Learned estimates of DFT results for real and hypothetical materials (not first-principles results)

| formula | space group | functional | result |
|---|---|---|---|
| Fm-3m K₂S (111)/F-43m BAs (111)B interface | - | ML-r2SCAN+rVV10 | shortest distance across 2.14 Å |
| HfAgRbSe₃ | Cmcm, orthorhombic | ML-r2SCAN + SOC | conduction spin splitting coefficient α 0.0000 eV Å |